* RbTlMgF₆ (space group No. 74): ML-r²SCAN dE_g/dP 43 meV/GPa
* TbPdSn (space group No. 189): ML-r²SCAN elastic stiffness C44 60.0 GPa
* Sr₃Ca₃Te₂O₁₂ (space group No. 12): ML-r²SCAN gap to the next-higher conduction band 1.23 eV
* Tc₃Ir₇ (space group No. 12): ML-r²SCAN saturation magnetisation μ_0M_s 0.022 T
* trigonal Nd₂O₂Se(0001)/trigonal TiS₂(0001) interface: ML-r2SCAN+rVV10 shortest film–substrate distance 2.87 angstrom
* InAl₃Sb₄ (space group No. 215): ML-r2SCAN and r2SCAN+rVV10 refractive index n 3.32
* WOI₄ (space group No. 79), at a temperature of 300 K: ML-r2SCAN+rVV10 phonon frequency below which 50% of the heat is carried 47.6 1/cm
* Al₂BiSb (space group No. 122), B incorporated on the Bi sublattice, under the most favorable growth conditions for the defect: ML-r2SCAN+rVV10 with HSE06 band edges (remark: further charges may be stable) defect formation energy at the valence band maximum (q = -1) 2.59 eV